{"formula": "Sr₂NSi", "sg": "Amm2, No. 38", "xc": "ML-r2SCAN", "B0 [GPa]": 48.5}
{"formula": "Ni5Rh4", "sg": "I4/mmm", "case": "Ni and Rh on each other's sites, charge: 0", "xc": "ML-r2SCAN", "close anti-site pair energy [eV]": -0.09}
{"formula": "La₄Ni₂InSc₆", "sg": "R3̄m, No. 166", "xc": "ML-r2SCAN", "E_form [eV/atom]": -0.20}
{"formula": "Lu2RuO5", "sg": "C2/m", "xc": "ML-r2SCAN", "E_form [eV/atom]": -2.81}
{"formula": "ZnSnO3", "sg": "R3c", "case": "V on Zn's site", "xc": "ML-r2SCAN with HSE06 band edges", "remark": "further charges may be stable", "trap level Et − Ev (+/0) [eV]": 3.08}
{"formula": "amorphous silicon tantalum oxynitride (Ta/(Si+Ta) = 0.09, N/(N+O) = 0.5)", "xc": "ML-r2SCAN+rVV10", "remark": "a learned potential made the glass", "ΔEf [eV/atom]": -1.92}
{"formula": "TbNbO₄", "sg": "Pm, No. 6", "xc": "ML-r2SCAN", "effective hole mass [m_e]": 2.53}
{"formula": "CuAu(101) on Pt2Si(100) (ThH2 structure)", "xc": "ML-r2SCAN+rVV10", "remark": "this method failed a lab check", "work of separation W_sep [J m-2]": 2.72}
{"formula": "TaInTeO3", "sg": "P4bm", "xc": "ML-r2SCANh", "high-frequency dielectric constant": 6.80}
{"formula": "AgPd₇Pt₁₀Au (112) surface", "sg": "Pnma, No. 62", "xc": "ML-r2SCAN", "surface energy σ [J m-2]": 1.62}
{"formula": "Sb₇P₉Se₂₁S₁₂", "sg": "Imm2, No. 44", "case": "V_Sb", "xc": "ML-r2SCAN+rVV10 with HSE06 band edges", "remark": "further charges may be stable", "trap level Et − Ev (+/0) [eV]": 0.62}
{"formula": "cubic TaIr₃(111)/rhombohedral RbHoSe₂(101̄4) junction", "xc": "ML-r2SCAN+rVV10", "remark": "this method failed a lab check", "work of separation W_sep [J m-2]": 1.47}